Formula & Space group & System & Theory & Remark & Result \\
\hline
Y$_3$Ni$_2$Ge$_3$Mo & C2/m, No. 12 & interstitial Ge (Ge$_\text{i}$) diffusion, path: the easiest & ML-r2SCAN on a learned potential's paths & - & migration barrier 0.75 eV \\
Zn$_3$CoNiSn$_3$ & P6$_3$/m, No. 176 & - & ML-r2SCAN+rVV10 & - & energy of formation 0.01 eV per atom \\
Cd$_2$Fe$_2$O$_5$ & P4$_2$/n, No. 86 & - & ML-r2SCAN meta-GGA & - & estimated band gap 1.25 eV \\
Mg (elemental magnesium) & Fm$\bar{3}$m, No. 225 & ruthenium dissolved at low concentration & ML-r2SCAN meta-GGA & - & heat of solution from its element 0.08 eV \\
Rb$_2$MgThO$_4$ & P321, No. 150 & - & ML-r2SCAN meta-GGA & - & hole mass 4.0 m_e \\
AgRh$_2$Ni$_3$Sb$_4$As$_2$S$_6$ & P$\bar{3}$, No. 147 & - & ML-r2SCAN+rVV10 & - & bulk modulus 111 GPa \\
Gd$_4$Ho$_2$Hg$_3$S$_{12}$ & R3m, No. 160 & - & ML-r2SCAN meta-GGA & - & mean electron mass 0.30 electron masses \\
amorphous Si66Al24Sc10 oxynitride with 20% N & - & - & ML-r2SCAN meta-GGA & a learned potential made the glass & formation energy -2.60 eV/atom \\